# Learned estimates of DFT results for possibly hypothetical materials (not first-principles results)

ML-DFT (r2SCAN) run on melt-quenched amorphous ZrO2-BaO (47 mol% BaO, balance ZrO2) (remark: a learned potential made the glass) finished: static dielectric constant = 17.7
ML-DFT (r2SCAN) run on Ca4Co3CuIr6Pt in Pm finished: plasma frequency = 2.73 eV